Estimates, from a fitted model

# ML-estimated highest phonon frequency [cm⁻¹]; ML-estimated formation energy [eV/atom]; ML-estimated thermal conductivity [W/(m K)]
In₁.₉₉Au₀.₀₁Se₂.₉₉: 237, -0.61, 1.39
Be2V2O7: 1138, -2.57, 3.62
SrS₂H₂: 3087, -1.10, 3.91
MnSb₃O₆: 717, -1.62, 2.23
GdGa₃(LaO₃)₄: 701, -3.26, 2.64
Sm₂Mo₂O₉: 895, -2.82, 2.72
WP4 [C2/c]: 517, -0.32, 15.4
GdSbRu: 217, -0.77, 8.8